formula	space group	functional	spin-splitting parameter α of the conduction band [eV Å]
monoclinic C₉H₆O₄Zn	P2₁/c	ML-r2SCAN + spin-orbit coupling	0.000
monoclinic Sn₄Ca₁₀Sr₆As₆P₉	Pc	ML-r2SCAN + spin-orbit coupling	0.099
tetragonal LuBa₂Se₃Br	P4/nmm	ML-r2SCAN + spin-orbit coupling	0.000
trigonal Bi₈Pa₄Ba₂O₂₅	P3̄	ML-r2SCAN + spin-orbit coupling	0.000
triclinic C₁₀H₁₄MgN₄O₈	P1̄	ML-r2SCAN + spin-orbit coupling	0.000
monoclinic ZrZn₂F₈	C2/m	ML-r2SCAN + spin-orbit coupling	0.000
tetragonal CrMgBO₄	P4₂/m	ML-r2SCAN + spin-orbit coupling	0.000
hexagonal molybdenum dinitride (MoN₂)	P6₃/mmc	ML-r2SCAN + spin-orbit coupling	0.000
Ba(AsF6)(BF4)	Pnma	ML-r2SCAN + spin-orbit coupling	0.000
triclinic Sn₃RaBa₂As₂P₄O₂₄	P1	ML-r2SCAN + spin-orbit coupling	0.061
Ba5BiC6H6TeIF10	P3	ML-r2SCAN + spin-orbit coupling	0.221
Sr2Lu2Nb3PO17	P-31c	ML-r2SCAN + spin-orbit coupling	0.000